{"compound": "HfTiSe4", "space_group": "C2/m", "system": "at 300 K", "method": "ML-r2SCAN+rVV10", "κL (isotopically pure) [W/m-K]": 3.8}
{"compound": "Fddd TiSi2(111) on R-3m KLaO2(10-14)", "method": "ML-r2SCAN+rVV10", "remark": "this method failed a lab check", "ideal work of separation [J m⁻²]": 0.94}
{"compound": "In2Ga3P3S3", "space_group": "Pmm2", "system": "vacant gallium site (Va_{Ga}), in the growth that favours it most", "method": "ML-r2SCAN+rVV10 with HSE06 band edges", "remark": "further charges may be stable", "formation energy for EF in the middle of the band gap [eV]": 2.40}
{"compound": "C7H8O2S", "space_group": "P21/c", "system": "boron on the carbon site (B_{C}), in the growth that favours it most", "method": "ML-r2SCAN with HSE06 band edges", "remark": "further charges may be stable", "formation energy for EF in the middle of the band gap [eV]": 2.56}
{"compound": "K3AuSe", "space_group": "Pnma", "system": "(011) surface", "method": "ML-r2SCAN", "ionisation energy [eV]": 3.32}
{"compound": "NaBaSbO6", "space_group": "Pbcn", "system": "(001) surface, from the bulk band edges", "method": "ML-HSE06", "ionisation energy [eV]": 6.15}
{"compound": "Li4Y3Al8Ag7S22", "space_group": "P-1", "system": "(001) surface", "method": "ML-r2SCAN", "surface energy γ [J m⁻²]": 0.47}
{"compound": "AgNb5", "space_group": "Cmmm", "method": "ML-r2SCAN", "plasma frequency [eV]": 4.95}
{"compound": "La3Si6N11", "space_group": "P4bm", "method": "ML-r2SCAN", "effective mass (holes) [m_e]": 1.48}
{"compound": "TiO2 (110) (P42/mnm) covered by CaCu5-type YCo5 (0001)", "method": "ML-r2SCAN+rVV10", "remark": "this method failed a lab check", "ideal work of separation [J m⁻²]": 2.05}
{"compound": "CaGa2Te4", "space_group": "Cccm", "system": "(011) surface", "method": "ML-r2SCAN+rVV10", "ionisation energy [eV]": 5.76}
{"compound": "Zr (0001) in contact with Ta2O5 (100)", "method": "ML-r2SCAN+rVV10 with HSE06 band edges", "n-type barrier height [eV]": 0.73}